{"compound": "amorphous S38Ge31Se31", "method": "ML-r²SCAN+rVV10", "remark": "a learned potential made the glass", "Young's modulus [GPa]": 16}
{"compound": "amorphous B50C50 (3.042 g/cc)", "method": "ML-r²SCAN+rVV10", "remark": "a learned potential made the glass", "Young's modulus [GPa]": 607}